Surrogate-model predictions

## monoclinic ZrO2 in P21/c, W substituting for Zr immediately neighbouring the Cl_O substitutional defect
ML-predicted HSE06 results
stabilization energy of the pair in Cl_O(-1) + W_Zr(-1) → Cl_O–W_Zr(-2): 1.02 eV

## bixbyite Y2O3, Cd on Y's site next to Sc on Y's site
ML-HSE06 results
pair binding energy (Cd_Y(-3) + Sc_Y(0) → Cd_Y–Sc_Y(-3)): 0.2 eV

## wurtzite AlN, Ti on Al's site next to W on Al's site
estimated HSE06 results
defect-pair binding energy for Ti_Al(+1) + W_Al(+3) → Ti_Al–W_Al(+4): -1.66 eV

## 4H-SiC, substitutional Cd on the Si sublattice paired with Mg in place of one Si atom
ML-predicted HSE06 results
binding energy, neutral complex from neutral partners: 0.4 eV